compound  symmetry  functional  result
zirconium dichloride  P63/mmc  ML-r²SCAN+rVV10 shifted to the HSE06 gap  predicted energy difference ΔE (absorption onset minus band gap) 0.698 eV
Ca1 Ga3 Li4 O12  R32  ML-r²SCAN  Debye temperature 522 K